Estimates for ideal, clean interfaces

ML-estimated r²SCAN+rVV10 gives Fm-3m Co<sub>2</sub>MnGa(110) on I4/mmm Bi<sub>2</sub>O<sub>2</sub>Se(103) (remark: this method failed a lab check: work of separation) a work of separation of 1.5 J/m². ML-estimated r²SCAN+rVV10 predicts that P2/c Lu<sub>2</sub>WO<sub>6</sub>(001) on Pnnm CaCl<sub>2</sub>(010) has a work of separation of 1.2 J/m². ML-estimated r²SCAN+rVV10 predicts that Pnna GeAsSe(001) on Fm-3m RbBr(100) has a work of separation of 0.2 J/m². ML-estimated r²SCAN+rVV10 gives P6<sub>3</sub>/mmc Mg(0001) on P6/mmm ThNi<sub>2</sub>(0001) a work of separation of 2.9 J/m². ML-estimated r²SCAN+rVV10 gives Im-3m W(110) on R-3c InF<sub>3</sub>(01-12) (remark: this method failed a lab check: work of separation) a work of separation of 1.9 J/m². ML-estimated r²SCAN+rVV10 gives P6<sub>3</sub>/mcm Ti<sub>5</sub>Si<sub>3</sub>(0001) on F-43m ZnS(111)A (remark: this method failed a lab check: work of separation) a work of separation of 2.3 J/m². ML-estimated r²SCAN+rVV10 gives P-6m2 WN(0001) on P4<sub>2</sub>/n Nb<sub>3</sub>Si(100) a work of separation of 5.4 J/m². ML-estimated r²SCAN+rVV10 gives Pm-3n V<sub>3</sub>Sb(111) on I4/mcm Ni<sub>2</sub>B(110) a work of separation of 5.2 J/m².